Estimated by a model fitted to DFT

Task: estimate the ML-estimated r2SCAN+rVV10 result for Sr(001) on LiAlO2(100) (γ-LiAlO2 structure) (remark: this method failed a lab check: a work of adhesion's change between two substrates).
Answer: work of separation W$_{sep}$ 0.36 J/m^2

Task: estimate the ML-estimated r2SCAN+rVV10 result for Pa-3 PdAs2(110) on I4/mmm Ba2ZnN2(001) (remark: this method failed a lab check: work of separation).
Answer: work of separation W$_{sep}$ 1.19 J/m^2

Q: What does ML-estimated r2SCAN+rVV10 give for a trigonal Ni$_{2}$In$_{3}$(01-11)/bct In(110) stack?
A: The work of separation W$_{sep}$ is 1.67 J/m^2.

Q: What does ML-estimated r2SCAN+rVV10 give for a tetragonal NbPd$_{3}$(001)/tetragonal BiOBr(001) stack (remark: this method failed a lab check: work of separation)?
A: The work of separation W$_{sep}$ is 0.97 J/m^2.

Task: estimate the ML-estimated r2SCAN+rVV10 result for a D0a Cu$_{3}$Al(021)/orthorhombic NbB(001) stack.
Answer: work of separation W$_{sep}$ 4.03 J/m^2

Task: estimate the ML-estimated r2SCAN+rVV10 result for an Ir(001)/Pt-terminated delafossite-structured PtCoO$_{2}$(0001) stack (remark: this method has passed no lab check, and failed one on pairs that react).
Answer: work of separation W$_{sep}$ 5.92 J/m^2

Task: estimate the ML-estimated r2SCAN+rVV10 result for a hexagonal Ti$_{2}$AlC(0001)/orthorhombic Ir$_{2}$Si(100) stack.
Answer: work of separation W$_{sep}$ 5.47 J/m^2

Task: estimate the ML-estimated r2SCAN+rVV10 result for a bct In(101)/cubic RbCl(100) stack (remark: this method failed a lab check: work of separation).
Answer: work of separation W$_{sep}$ 0.26 J/m^2